Machine-learning estimates, not calculations

cubic Ca(100) on top of hexagonal NbSi2(10-10)
functional: surrogate r2SCAN+rVV10
work of interfacial separation: 2.24 J m⁻²

C11b TaNi2(001) on top of hexagonal SrP(10-10)
functional: surrogate r2SCAN+rVV10
remark: this method failed a lab check: work of separation
work of interfacial separation: 2.4 J m⁻²

cubic MgPd(100) on top of cubic CdTe(110)
functional: surrogate r2SCAN+rVV10
remark: this method failed a lab check: work of separation
work of interfacial separation: 1.53 J m⁻²

hexagonal Co(10-10) on top of hexagonal AlN(11-20)
functional: surrogate r2SCAN+rVV10
remark: this method failed a lab check: work of separation
work of interfacial separation: 2.16 J m⁻²

face-centered cubic Pd(100) on top of rhombohedral CsICl2(01-12)
functional: surrogate r2SCAN+rVV10
remark: this method failed a lab check: work of separation
work of interfacial separation: 1 J m⁻²

P63/mmc PdTe(10-10) on I4/mmm CaO2(001)
functional: surrogate r2SCAN+rVV10
remark: this method failed a lab check: work of separation
work of interfacial separation: 0.29 J m⁻²

Pm-3m PbTiO3(100) on P4mm BaTiO3(100)
functional: surrogate r2SCAN+rVV10
work of interfacial separation: 2.55 J m⁻²

Ba(110) bonded to RuB2(110) (ruthenium diboride structure)
functional: surrogate r2SCAN+rVV10
remark: this method has passed no lab check, and failed one on pairs that react
work of separation (WoS): 2 J m⁻²

Cmcm LaRh(010) on Pnma NiSi(111)
functional: surrogate r2SCAN+rVV10
work of interfacial separation: 2.48 J m⁻²

Cu3Au-type HfIr3(100) on top of cubic GaAs(100)
functional: surrogate r2SCAN+rVV10
remark: this method failed a lab check: work of separation
work of interfacial separation: 4.08 J m⁻²

P63/mmc Ti(0001) on Pnna GeAsSe(001)
functional: surrogate r2SCAN+rVV10
remark: this method failed a lab check: work of separation
work of interfacial separation: 2.47 J m⁻²

cubic CoAl2O4(100) on top of cubic KZnF3(100)
functional: surrogate r2SCAN+rVV10
work of interfacial separation: 2.15 J m⁻²

TaN(10-11) [P-62m] on top of cubic MgPd(110)
functional: surrogate r2SCAN+rVV10
work of interfacial separation: 2.36 J m⁻²

tetragonal V3B2(100) on top of hexagonal AlB2(10-12)
functional: surrogate r2SCAN+rVV10
work of interfacial separation: 4.59 J m⁻²

α-Al(100) on top of rhombohedral MgCN2(11-20)
functional: surrogate r2SCAN+rVV10
remark: this method failed a lab check: work of separation
work of interfacial separation: 0.45 J m⁻²

Fm-3m Pd(111) on P63/mmc Tl(10-10)
functional: surrogate r2SCAN+rVV10
work of interfacial separation: 2.53 J m⁻²

monoclinic Ni3Sn4(20-1) on top of tetragonal Zr2Si(101)
functional: surrogate r2SCAN+rVV10
work of interfacial separation: 3.03 J m⁻²

Pm-3m BaSnO3(100) on Fm-3m CrN(100)
functional: surrogate r2SCAN+rVV10
work of interfacial separation: 3.3 J m⁻²

P63/mmc CuS(0001) on P-3m1 Ta2C(10-10)
functional: surrogate r2SCAN+rVV10
work of interfacial separation: 4.89 J m⁻²

cubic MgAu(111) on top of CsCl-type YbPd(111)
functional: surrogate r2SCAN+rVV10
work of interfacial separation: 3.01 J m⁻²

trigonal Ti3O(10-11) on top of hexagonal Ta2GaC(0001)
functional: surrogate r2SCAN+rVV10
work of interfacial separation: 4.31 J m⁻²

tetragonal MgSiAs2(101) on top of tetragonal SrS2(001)
functional: surrogate r2SCAN+rVV10
work of interfacial separation: 1.03 J m⁻²

P-62m Pt2Ge(10-11) on F-43m InSb(100)
functional: surrogate r2SCAN+rVV10
remark: this method failed a lab check: work of separation
work of interfacial separation: 1.72 J m⁻²

Pb(001) on GeO2(100) (rutile structure)
functional: surrogate r2SCAN+rVV10
remark: this method failed a lab check: a work of adhesion's change between two substrates
work of separation (WoS): 0.47 J m⁻²